Estimated by a model fitted to DFT

surrogate r²SCAN+rVV10 run on cubic BeSe (110)/tetragonal SrMoO4 (001) interface finished: ideal work of separation = 0.6 J/m2
surrogate r²SCAN+rVV10 run on Pt (001)/rock salt-type TaC (001) (remark: this method has passed no lab check, and failed one on pairs that react) finished: ideal work of separation = 3.6 J/m2
surrogate r²SCAN+rVV10 run on monoclinic CuAl (001)/cubic LuS (100) interface finished: ideal work of separation = 1.9 J/m2
surrogate r²SCAN+rVV10 run on Cmce KO(010) on Pmn21 Cu2MgSiS4(110) finished: ideal work of separation = 0.5 J/m2
surrogate r²SCAN+rVV10 run on rhombohedral RbDyO2 (0001)/rhombohedral CsGeI3 (11-20) interface finished: ideal work of separation = 0.3 J/m2
surrogate r²SCAN+rVV10 run on fcc Al (100)/monoclinic TiO (001) interface finished: ideal work of separation = 1.8 J/m2
surrogate r²SCAN+rVV10 run on cubic YZn (111)/fluorite-type PtIn2 (111) interface finished: ideal work of separation = 2.3 J/m2
surrogate r²SCAN+rVV10 run on tetragonal TlInSe2 (100)/SnSe (100) [Pnma] interface finished: ideal work of separation = 0.3 J/m2